A fitted model's guesses for possibly hypothetical materials (not calculations).

[ML-r2SCAN+U] C7H9NOS (space group P2_1/c, No. 14), (001)-oriented surface: ionization potential = 5.5 eV